Machine-learning estimates, not calculations

ML-r²SCAN+rVV10 predicts that ZnS(10-10) (P6<sub>3</sub>mc) on HfSe<sub>2</sub>(0001) (P-3m1) has a W<sub>sep</sub> of 0.3 J/m^2.